amorphous Ta–B–H (37 at.% Ta, 50 at.% B and 13 at.% H, 2.081 g/cm3); ML-DFT-r2SCAN (remark: a learned potential made the glass); static dielectric constant 16.2
Ibam SiS2 (010)/I-4 ZnIn2Te4 (001) junction, fit 2; ML-r2SCAN+rVV10 with HSE06 band edges; valence offset (film less substrate) -2.26 eV
AcGd3Y4Mo4O24 (P2221); ML-DFT-r2SCAN; mean electron mass 4.7 m_e
RhTe2–1L BiOI interface; ML-r2SCAN+rVV10; unrelaxed work of separation 0.24 J/m²
Nb2IrAgSe4 (P-3m1); ML-DFT-r2SCAN; estimated band gap 0.00 eV
PaTl2NaTe4 (P2/m), (10-1) facet; ML-r2SCAN+rVV10; surface energy 0.31 J/m2
interface between Os and O-terminated diamond (100); ML-DFT-r2SCAN; interface energy 1.30 J/m²
CsUPuO6 (Imma); ML-DFT-r2SCAN; mean electron mass 9.3 m_e
Pm-3m NiAl(110) on P4/nmm BiOBr(001); ML-r2SCAN+rVV10 with HSE06 band edges (remark: this method failed a lab check); electron barrier -0.22 eV
WSr3N4 (Pmn21), hydrogen interstitial defect, in the growth regime where the defect forms most readily; ML-r2SCAN with HSE06 band edges (remark: further charges may be stable); formation energy with Fermi level in mid gap 0.86 eV
amorphous Si56Mg23W21 oxide; ML-r2SCAN+rVV10 (remark: a learned potential made the glass); Young's modulus 59 GPa
Cu2N2F (P1); ML-DFT-r2SCAN; phonon-limited resistivity at 300 K 56 μΩ cm
Fm-3m SnTe (100)/P-3m1 Ba3MgNb2O9 (11-20) junction; ML-r2SCAN+rVV10 with HSE06 band edges; valence offset (film less substrate) 3.80 eV
Ni3PdAu (Pnma); ML-DFT-r2SCAN; bulk modulus 182 GPa
IrCoMg3Sr3O2 (R3); ML-DFT-PBEsol; shear modulus 36.7 GPa
amorphous N48Si38Bi14 oxide; ML-DFT-r2SCAN (remark: a learned potential made the glass); static dielectric constant 8.0
GdScWO5 (P21/m); ML-r2SCAN+U; estimated band gap 1.49 eV
interface between Y3Si5 and 4H-SiC (000-1); ML-r2SCAN with HSE06 band edges (remark: this method failed a lab check); electron barrier 2.08 eV
Fm-3m LiI (110)/Fd-3m Si (110) junction, fit 2; ML-r2SCAN+rVV10 with HSE06 band edges; valence offset (film less substrate) -2.02 eV
PdTe2–1L PtS2 interface; ML-r2SCAN+rVV10; unrelaxed work of separation 0.27 J/m²
LaSc4S6 (C2/m); ML-DFT-r2SCAN; estimated band gap 0.00 eV
crystalline RhN on amorphous HfSiO4; ML-DFT-r2SCAN (remark: a learned potential made the glass); unrelaxed work of separation 0.94 J/m²
interface between Ti3Rh5 and ZnS (110); ML-DFT-r2SCAN; interface energy 0.93 J/m²
P2S3 bilayer (space group No. 2); ML-r2SCAN+rVV10 (remark: this method failed a lab check); work of separation 0.231 J/m²
AgGa3P2Te2 (P-4m2), (001) surface; ML-r2SCAN+rVV10; ionization energy 4.52 eV
Ga (010)–1L GaS interface; ML-r2SCAN+rVV10; unrelaxed work of separation 0.23 J/m²
InZn8K11F28 (C2/m); ML-DFT-HSE06; estimated band gap 4.73 eV
Y3Ta8Sn (R3m); ML-DFT-r2SCAN; plasma frequency 2.67 eV
BL Bi2S2Se; ML-r2SCAN+rVV10 (remark: this method failed a lab check); work of separation 0.280 J/m²
KPd8Se4Br8 (P2221), (100) surface; an ML model of the study of adsorption in HSE06+D4 (starting from r2SCAN's structures); adsorption energy of S by HSE06+D4 0.29 eV
BaSrTa2As2O12 (P-1); ML-DFT-r2SCAN (remark: without LO-TO splitting); top optical phonon 912 cm-1
amorphous Sb15Ge17Te68; an ML model of a learned potential; density 5.69 g/cm³